Surrogate-model predictions

Task: estimate the surrogate HSE06 result for a F_i interstitial beside Se replacing an O atom in baddeleyite-type HfO2.
Answer: binding energy of the neutral pair 1.42 eV

Task: estimate the ML-estimated HSE06 result for a complex of Ti substituting for Si and a Zn atom occupying a C site in 4H-SiC (remark: shallow levels aren't counted).
Answer: 0/-1 thermodynamic level (from VBM) 1.32 eV